Values estimated by a neural network for possibly hypothetical materials:

| Formula | Space group | Functional | Width of hyperbolic range [eV] |
|---|---|---|---|
| GeAl₁₄Ga | I4₁/a, No. 88 | ML-r²SCAN | 0.000 |